Predictions of a model fitted to DFT

- C13H13Cl2NO (P21): ML-r²SCAN+rVV10 conduction-band effective mass 6.2 m0
- Sb1 Se2 Tl1 (P21/m): ML-r²SCAN conduction-band effective mass 0.225 m0
- Au1 Cs1 F4 (Immm): ML-r²SCAN conduction-band effective mass 4.4 m0
- Ac2 Ce1 Na3 S6 (C2/m): ML-r²SCAN+rVV10 conduction-band effective mass 6.4 m0
- Ge1 Pb4 Te5 (R-3m): ML-r²SCAN conduction-band effective mass 0.195 m0
- Lu4Al2O9 (P21/c): ML-r²SCAN+rVV10 conduction-band effective mass 0.45 m0
- F6 Ni1 Ti1 (P-31c): ML-r²SCAN+U conduction-band effective mass 34 m0
- Cs1 Cu1 I4 Sr1 (P21/m): ML-r²SCAN+rVV10 conduction-band effective mass 0.45 m0